Properties predicted by machine learning for possibly hypothetical materials:

ML-r²SCAN run on ZnSiAs2 [Pna21], (010) surface finished: surface formation energy = 0.69 J m-2
ML-r²SCAN run on a-Al2O3 covered by crystalline Ni3Au (remark: a learned potential made the glass; this method failed a lab check) finished: effective workfunction Φ_eff = 4.92 eV
ML-r²SCAN run on NbZn3 on Ga2AsSb(110) finished: energy per unit interface area = 0.93 J m-2
ML-RPBE run on Ba16B3 [#15], (010) surface finished: electron work function = 2.30 eV
ML-r²SCAN run on Re3Cu on amorphous Al2O3 (remark: a learned potential made the glass; this method failed a lab check) finished: effective workfunction Φ_eff = 4.20 eV
ML-r2SCAN with HSE06 band edges run on BaMo4O8(PO4)2 [I-42m], N on O's site (remark: further charges may be stable) finished: (0/1-) thermodynamic transition level above the valence band edge = 1.92 eV
ML-r²SCAN run on Pd8SnTe2 [#12] finished: plasma energy ħω_p = 3.78 eV
ML-r²SCAN run on NdTe2 (neodymium ditelluride) [#12] finished: modulus of rigidity (G) = 20.1 GPa
ML-HSE run on Ba2SnOF6 [#9], fluorine-site vacancy (remark: further charges may be stable) finished: (1+/0) thermodynamic transition level above the valence band edge = 4.48 eV
an ML model of the study of adsorption in HSE06 (starting from r2SCAN+rVV10's structures) run on Be2SnSiN4 [#135], (100) surface finished: sulfur adsorption energy calculated with the HSE06 hybrid functional = -0.97 eV
ML-r²SCAN run on LuInCO [#166], temperature: 300 finished: isotope-pure κph at room temperature, averaged over directions (BTE, r2SCAN) = 8.0 W/m·K
ML-r2SCAN with HSE06 band edges run on film of CaGe on ZnO (000-1) (remark: this method failed a lab check) finished: ΦBn = -0.02 eV